## Na6Si2OS6 (space group P2_1/c)
ML-r2SCAN+rVV10 results
longitudinal speed of sound: 5.12 km s⁻¹